Approximate values from a learned model

formula & symmetry & system & functional & defect formation enthalpy ΔHf [eV] \\
\hline
orthorhombic F6RbRhSr & Imma, #74 & neutral fluorine vacancy defect (Vac_F), F-rich & ML-r2SCAN meta-GGA & 4.08 \\
triclinic Eu2Hf2O12ZnZr2 & P-1, #2 & neutral oxygen vacancy defect (Vac_O), O-rich & ML-r2SCAN meta-GGA & 2.98 \\
cubic Na2NiO8Sn3 & P4332, #212 & neutral oxygen vacancy defect (Vac_O), O-rich & ML-r2SCAN meta-GGA & 4.26 \\
MnSnVSe3 & Cmcm & neutral Mn vacancy, Mn-rich & ML-r2SCAN meta-GGA & 1.31 \\
hexagonal InN2SbSc4 & P-6m2, #187 & neutral nitrogen vacancy defect (Vac_N), N-rich & ML-DFT (PBEsol) & 4.87 \\
NaH2F3 & Pnma & neutral F vacancy, F-rich & ML-r2SCAN meta-GGA & 5.39 \\
tetragonal Au15Ca5Yb7 & I4/mmm, #139 & neutral gold vacancy defect (Vac_Au), Au-rich & ML-r2SCAN meta-GGA & 0.99 \\
cubic InNbO6Sr2 & Fm-3m, #225 & neutral niobium vacancy defect (Vac_Nb), Nb-rich & ML-r2SCAN meta-GGA & 16.09 \\
AgCd2BS4 & R32 & neutral Cd vacancy, Cd-rich & ML-r2SCAN meta-GGA & 2.80 \\
C7H5Cl5OTi & P-1 & neutral Ti vacancy, Ti-rich & ML-r2SCAN meta-GGA & 9.15 \\
YCuGa & P-6m2 & neutral Y vacancy, Y-rich & ML-r2SCAN meta-GGA & 3.45 \\
orthorhombic InSiTi & Pnma, #62 & neutral silicon vacancy defect (Vac_Si), Si-rich & ML-r2SCAN meta-GGA & 1.30 \\
monoclinic N4Sc3W & P2/c, #13 & neutral nitrogen vacancy defect (Vac_N), N-rich & ML-r2SCAN meta-GGA & 3.10 \\
triclinic AlCaMg2 & P-1, #2 & neutral magnesium vacancy defect (Vac_Mg), Mg-rich & ML-r2SCAN meta-GGA & 0.83 \\
cubic Bi12NdRu4 & Im-3, #204 & neutral bismuth vacancy defect (Vac_Bi), Bi-rich & ML-r2SCAN meta-GGA & 2.18 \\
LiInCr4Te8 & F-43m & neutral In vacancy, In-rich & ML-r2SCAN+rVV10 & 1.81 \\
orthorhombic Hf2NbSi & Cmcm, #63 & neutral hafnium vacancy defect (Vac_Hf), Hf-rich & ML-r2SCAN meta-GGA & 3.58 \\
orthorhombic Si3Zr2 & Pmma, #51 & neutral silicon vacancy defect (Vac_Si), Si-rich & ML-r2SCAN meta-GGA & 1.02 \\
orthorhombic BiLiRb4Te3 & Pmmn, #59 & neutral tellurium vacancy defect (Vac_Te), Te-rich & ML-r2SCAN+rVV10 & 2.85 \\
tetragonal NSc & P4/mmm, #123 & neutral nitrogen vacancy defect (Vac_N), N-rich & ML-r2SCAN meta-GGA & 2.26 \\
tetragonal Cs2GaO4Tl & I-4, #82 & neutral cesium vacancy defect (Vac_Cs), Cs-rich & ML-r2SCAN meta-GGA & 4.13 \\
Lu2MgGe2 & P4/mbm & neutral Ge vacancy, Ge-rich & ML-r2SCAN meta-GGA & 2.68 \\
rhombohedral Nb2Sn4Ta3 & R3m, #160 & neutral tantalum vacancy defect (Vac_Ta), Ta-rich & ML-r2SCAN meta-GGA & 1.26 \\
Chevrel-phase HgMo6S8 & - & neutral mercury vacancy defect (Vac_Hg), Hg-rich & ML-r2SCAN meta-GGA & 0.80 \\
monoclinic HfTe3Ti & P21/m, #11 & neutral tellurium vacancy defect (Vac_Te), Te-rich & ML-r2SCAN+rVV10 & 3.37 \\
rhombohedral F6SnZr & R-3, #148 & neutral fluorine vacancy defect (Vac_F), F-rich & ML-r2SCAN meta-GGA & 5.82 \\
hexagonal B2Sc13Y3 & P6/mmm, #191 & neutral scandium vacancy defect (Vac_Sc), Sc-rich & ML-r2SCAN meta-GGA & 1.60 \\
orthorhombic HfO6Pb2 & Pbcn, #60 & neutral oxygen vacancy defect (Vac_O), O-rich & ML-r2SCAN meta-GGA & 1.92 \\
rhombohedral LuO2Rb & R-3m, #166 & neutral oxygen vacancy defect (Vac_O), O-rich & ML-r2SCAN meta-GGA & 7.09 \\
monoclinic Cd3S2Se & Cc, #9 & neutral cadmium vacancy defect (Vac_Cd), Cd-rich & ML-r2SCAN+rVV10 & 3.98 \\
monoclinic Cu2MoO4 & C2/c, #15 & neutral oxygen vacancy defect (Vac_O), O-rich & ML-r2SCAN+U & 3.97 \\
orthorhombic Mg3N14Zr11 & Amm2, #38 & neutral nitrogen vacancy defect (Vac_N), N-rich & ML-r2SCAN meta-GGA & 3.31 \\